Approximate values: calculated results with some random noise added.

According to approximate r²SCAN+rVV10 with HSE06 band edges, the valence band offset (film relative to the substrate) for P63/mmc InGaO3(10-10) on P63/mmc YSF(0001) equals -1.80 eV.
Q: What is the approximate r2SCAN meta-GGA ΔE_m ([0 0 1] direction) for interstitial B (Bᵢ) diffusion in ordered ferroelectric Hf₀.₅Zr₀.₅O₂ (Pc, no. 7, q=-1)? A: about 1.3 eV.
For a system consisting of Si replacing Hf (SiHf) in ordered Hf₀.₅Zr₀.₅O₂ (Pc, no. 7, chemically ordered alloy), the approximate PBE0 (1+/0) level relative to the valence band maximum is 1.6 eV.
The value we adopt for the approximate r²SCAN with HSE06 band edges φ_Bn of Ga₂AsSb(001) contacted by YTe (remark: this method failed its lab check) is 0.1 eV.
Our approximate HSE06 hybrid DFT estimate of the ΔE_m ([0 0 1] direction) for interstitial Ag (Agᵢ) diffusion in orthorhombic Si₂N₂O (Cmc2₁, no. 36, q=+1) is about 1.01 eV.
The approximate r2SCAN meta-GGA upper bound on the 3D migration barrier for diffusion of Ti-site Al via Ti vacancies in C54 TiSi₂ (Fddd, no. 70) is 3.47 eV.
In this work, the E_seg at the most stable site for Sn solute in Ag at 500 K at the approximate r2SCAN meta-GGA level is about -0.06 eV.
For reference, the approximate r²SCAN+rVV10 with HSE06 band edges valence band offset (bottom layer relative to the top layer) for a vertical Mo₀.₇₅W₀.₂₅Te₂/GaS heterostructure of monolayers (remark: this method failed a lab check: barrier for holes) is about -2.30 eV.
With approximate r²SCAN+rVV10 with HSE06 band edges, the valence band offset (film relative to the substrate) for the GeSe(001)/Sr₂GeSe₄(100) heterojunction is about 1.22 eV.
Turning to interstitial Zn (Znᵢ) diffusion in orthorhombic Si₂N₂O (Cmc2₁, no. 36, q=+2), the approximate HSE06 hybrid DFT ΔE_m ([0 0 1] direction) amounts to about 0.2 eV.
What does approximate HSE06 hybrid DFT give for the binding energy of the complex (positive if bound) for neutral pair from neutral constituents of an O–Be defect pair (ON–BeB) in cubic BN? 6.72 eV.
Q: What is the approximate r2SCAN meta-GGA work of separation with slabs frozen at the interface geometry for crystalline Mo on top of amorphous HfSiO₄ (remark: a learned potential made the glass)? A: about 1.24 J m-2.
In this work, the conduction band offset (top layer relative to the bottom layer) for MgBr2 on MoSTe at the approximate r²SCAN+rVV10 with HSE06 band edges level is 1.4 eV.
